- BaAc2Te4 in I-42d, neutral Te vacancy, Te-rich: ML-r²SCAN+rVV10 ΔE$_f$ 4.17 eV
- Gd6WO12 in R-3, neutral O vacancy, O-rich: ML-r2SCAN ΔE$_f$ 6.06 eV
- Ba$_2$SnO$_3$ in C2/c, neutral vacant Ba site (VBa), barium chemical potential at its upper limit: ML-r²SCAN+U ΔE$_f$ 5.62 eV
- K$_2$LiVO$_4$ in Pbca, neutral vacant O site (Va$_{\mathrm{O}}$), oxygen chemical potential at its upper limit: ML-HSE06 ΔE$_f$ 5.43 eV
- TiMnSi in Pnma, neutral vacant Ti site (VTi), titanium chemical potential at its upper limit: ML-r2SCAN ΔE$_f$ 3.81 eV
- CaAsO$_3$ in Pnma, neutral vacant O site (VO), oxygen chemical potential at its upper limit: ML-r2SCAN ΔE$_f$ 2.36 eV
- Ba$_2$CuPb$_2$AsS$_3$ in P-1, neutral vacant Cu site (VCu), copper chemical potential at its upper limit: ML-r²SCAN+rVV10 ΔE$_f$ 0.39 eV
- SmAuTa in P63/mmc, neutral Sm vacancy, Sm-rich: ML-r2SCAN ΔE$_f$ 2.65 eV
- lead titanate in Pm-3m, neutral vacant Ti site (VTi), titanium chemical potential at its upper limit: ML-r2SCAN ΔE$_f$ 12.44 eV
- Cd$_2$SnSiP$_4$ in I-4, neutral vacant P site (VP), phosphorus chemical potential at its upper limit: ML-r2SCAN ΔE$_f$ 2.28 eV
- KGeSe$_3$ in Cc, neutral vacant Se site (VSe), selenium chemical potential at its upper limit: ML-r2SCAN ΔE$_f$ 0.61 eV
- CaInSb in Pnma, neutral vacant In site (VIn), indium chemical potential at its upper limit: ML-r²SCAN+rVV10 ΔE$_f$ 0.13 eV
- orthorhombic AgAuB4N3 in No. 56, neutral point defect V_N, under nitrogen-rich conditions: ML-r2SCAN ΔE$_f$ 6.33 eV
- Y$_4$Ga$_3$Fe$_9$N$_{16}$ in R3m, neutral vacant N site (VN), nitrogen chemical potential at its upper limit: ML-r2SCAN ΔE$_f$ 0.48 eV
- Ga$_5$Al(BO$_3$)$_6$ in I-4m2, neutral vacant Al site (VAl), aluminum chemical potential at its upper limit: ML-r2SCAN ΔE$_f$ 13.70 eV
- Sr$_2$VN$_3$ in Cmcm, neutral vacant N site (Va$_{\mathrm{N}}$), nitrogen chemical potential at its upper limit: ML-r2SCAN ΔE$_f$ 2.64 eV